These calculated values have been blurred a little, so none is exact.

System: Bi substituting for Ge at the interface between GaAs and the Ge(001) substrate (incorporated dose: 0.78x10^14 at/cm2); functional: approximate r2SCAN; impurity energy at the interface relative to the Ge interior: about 0.05 eV.
In approximate r2SCAN with HSE06 band edges, the hole Schottky barrier associated with ScIr2 deposited on 6H-SiC(0001) (remark: this method failed its lab check) is about 1.5 eV.
Evaluating the ΔE_seg per defect for the Rh Σ19(331) GB with F_Rh at the loose site with approximate r2SCAN (Ansatz, on a learned potential's structure, grain ang: 16, mesh ang: 32, relaxed ang: 11) gives about -2.31 eV.
For a substitutional Ge impurity (Ga or In site) at the In0.5Ga0.5As/InP(001) interface (incorporated dose: 0.72x10^14 at/cm2), the approximate r2SCAN interface segregation energy with respect to a bulk-like site in In0.5Ga0.5As is about 0.07 eV.
The approximate HSE06 data give the interface segregation energy with respect to a bulk-like site in GaAs for a substitutional Mg impurity (Al or Ga site) at the Al0.25Ga0.75As/GaAs(001) interface (incorporated dose: 1.56x10^14 at/cm2) as 0.0 eV.
This section concerns substitutional P on Si site 3 (2 Ti, 1 Ge and 2 Si neighbors) in plane 1 of the amorphous Ti0.62(Si,Ge)0.38/Si0.5Ge0.5 interface (sample 1), whose shift in the Schottky barrier for electrons in approximate r2SCAN (VASP, relaxed, k points: 4) is about -0.3 eV.
System: N substituting for As at the AlAs/GaAs(001) heterointerface (incorporated dose: 0.78x10^14 at/cm2); functional: approximate r2SCAN; band offset shift (AlAs − GaAs): 0.03 eV.
Note on Al0.75Ga0.25As0.1875Sb0.8125/InAs (substrate: AlP0.125Sb0.875(001)): conduction band offset Ec(InAs) − Ec(Al0.75Ga0.25As0.1875Sb0.8125) with approximate HSE06 + SOC is about -1.1 eV.
Evaluating the three-dimensional migration energy for Ni_i migration in zinc(II) sulfide (F-43m, zinc-blende, net charge 0) with approximate HSE06 gives 0.41 eV.
Note that the approximate r2SCAN rigid work of separation for the Au3Be/a-Al2O3 interface (remark: a learned potential made the glass) is 1.3 J m-2.
Using approximate r2SCAN, we find that the metastable (0/−1) charge transition level above the VBM for a Ge_Al-Mg_Al pair in α-aluminium oxide is 5.7 eV.
Q: What is the approximate HSE06 complex binding energy (positive if bound) for neutral defects for an Al_Si-N_O pair in sinoite (disilicon dinitride oxide)? A: about 0.07 eV.
For the complex binding energy (positive if bound) for Ga_Si′ + P_Ge^{•} → (Ga_Si–P_Ge)^{×} for a Ga_Si-P_Ge pair in zinc-blende Si0.5Ge0.5 (ordered alloy structure), the approximate HSE06 value is about 0.36 eV.
We consider substitutional Be on the Al, Ga or In site at the In0.5Al0.5P/In0.5Ga0.5P(001) heterointerface (incorporated dose: 1.55x10^14 at/cm2), for which the approximate HSE06 interface segregation energy with respect to a bulk-like site in In0.5Al0.5P is -0.13 eV.
[approximate r2SCAN+rVV10 with HSE06 band edges] The valence band offset Ev(SbI3) − Ev(MoS2) for a MoS2/SbI3 heterobilayer (remark: this method failed a lab check: barrier for holes) is -0.45 eV.
In approximate HSE06, the (−1/−2) charge transition level above the VBM associated with an Al_Si-B_Si pair in disilicon dinitride oxide (Cmc2_1) is 2.0 eV.
The shift in the Schottky barrier for electrons that approximate r2SCAN (VASP, relaxed, k points: 6) assigns to the gallium dopant replacing germanium at site 3 of atomic plane 5 (coordinated by 3 Ge and 1 Si) at the interface between Si0.5Ge0.5 and amorphous Ti0.50(Si,Ge)0.50, sample 9 is 1.03 eV.
